Machine-learning estimates for possibly hypothetical materials (not simulated directly).

* SnCdAsP (Cc): ML-r2SCAN+rVV10 shifted to the HSE06 gap E_onset (direct absorption, α = 10/μm) 2.0 eV
* PtPd2Ge (P4/mmm): ML-r²SCAN interband part of Im ε(ω) at a photon energy of 0.75 eV 21
* Y12HfSc2Ge3B6 (P1): ML-r2SCAN+rVV10 estimated E_g^SOC 0.0 eV
* Zn5PtSc6 (Cmmm): ML-r²SCAN CIELAB lightness 74
* Ta4MnMgO12 (C2): ML-r2SCAN+U transverse elastic wave velocity v_t 3.1 km s⁻¹
* SnCa2O2 (P4/nmm): ML-r2SCAN+rVV10 12 component of the elastic stiffness tensor in Voigt notation 61 GPa
* tetragonal Sr4P2O (101)/tetragonal Nb21S8 (110): ML-r2SCAN+rVV10 minimum interfacial distance 2.4 Å
* F-43m InP(110) on I-43d Bi4Ge3O12(100): ML-r2SCAN+rVV10 minimum interfacial distance 2.0 Å
* W2Ga3Zn4Mn5C2 (P1): ML-r²SCAN imaginary part of the dielectric function at 633 nm 24
* Sn9Th5Li6 (Cmcm): ML-r²SCAN cohesive energy 4.0 eV atom⁻¹
* Bi4GaZn3Al2Te2 (P3m1): ML-r²SCAN interband ε_2 averaged over 800–2500 nm 4
* InPd4Ti2Mg (R-3m): ML-r²SCAN reflectivity at 450 nm 44 %